Approximate values from a learned model for known or invented materials

Task: estimate the ML-r2SCAN result for monoclinic La4Zr3Y2 in P2_1/c, No. 14.
Answer: electronic DOS g(EF) 1.2 per eV per atom

Task: estimate the ML-r2SCAN+U result for monoclinic NiNaRb5Si2O8 in C2/c, No. 15 (temp. 300 K).
Answer: specific-heat-weighted anharmonic phonon linewidth in percent of frequency 5.4